Machine-learning estimates, not calculations

Crystal & Space group & System & Method & Result \\
\hline
polar orthorhombic hafnium oxide & Pca2₁ & tungsten–zirconium defect pair (W_Hf–Zr_Hf) & estimated HSE06 & binding energy of the complex (W_Hf× + Zr_Hf× → (W_Hf–Zr_Hf)×, positive means attraction) 0 eV \\
α-Al2O3 & R-3c & Fe on Al's site next to interstitial Fe & ML-estimated HSE06 & binding energy of the complex (Fe_Al× + Feᵢ••• → (Fe_Al–Feᵢ)•••, positive means attraction) 0.36 eV \\